Machine-learning estimates, not calculations

Task: estimate the ML-predicted HSE06 result for the Li-P pair (Li_In–P_In) in CuAu-I ordered In0.5Ga0.5As (an ordered alloy).
Answer: E_bind (positive means attraction) for neutral defects 2.01 eV